Calculated results with some random noise added

Compound & Space group & Case & Functional & Remark & Binding energy (positive if they attract) (C_O(+3) + N_O(0) → C_O–N_O(+3)) [eV] \\
\hline
α-Al2O3 & R-3c & C on O's site next to N on O's site & approximate HSE06 & the host may rearrange around C_O–N_O(+3) & 3.48 \\